Estimates only: a machine-learned model predicted what each named method would give, and no value below is a calculation or measurement. Some random noise has been added.

What does ML-HSE06 give for the binding energy E_b for neutral defects (> 0 is attractive) of As on Ge's site next to interstitial Pd in diamond-cubic Ge (Fd-3m)? 0.5 eV.
Checked the ML-HSE06 binding energy (positive if they attract) (between neutral defects) for the (Zn_Si–Nb_Si) defect complex in zinc-blende SiGe (ordered alloy structure) and got 1.6 eV.
Applied to Sr on Ge's site next to interstitial Ru in zinc-blende SiGe (F-43m, an ordered alloy), ML-HSE06 gives the binding energy (positive if bound) for neutral pair from neutral constituents as about 2.8 eV.
The short answer is that the ML-HSE06 binding energy Eb (positive = bound) for neutral defects for the sulfur–sodium complex (S(i)–Na(i)) in zinc-blende Si0.5Ge0.5 (alloy with ordered site occupancy) is 1.4 eV.
As for the Se–Ru complex (SeSi–RuSi) in zinc-blende Si0.5Ge0.5 (ordered arrangement of the alloy atoms), the binding energy E_b (> 0 is attractive) for neutral pair from neutral constituents with ML-HSE06 comes out at 1.5 eV.
Entry for the Li–Bi complex (Li_Si–Bi_Si) in zinc-blende SiGe (compositionally ordered alloy): ML-HSE06 E_b (isolated defects minus complex) for neutral pair from neutral constituents = 1.7 eV.
The binding energy (positive if they attract) (between neutral defects) obtained with ML-HSE06 for Na_i–Cd_Si in zinc-blende SiGe (F-43m, no. 216, an ordered alloy) is 1.6 eV.
The ML-HSE06 number for the incremental binding energy (separate cluster and interstitial minus the combined complex, all neutral) of a cluster of two Se substituted next to a vacancy in diamond cubic Si (Fd$\bar{3}$m, no. 227) with the Cu interstitial attached is about 2.81 eV.
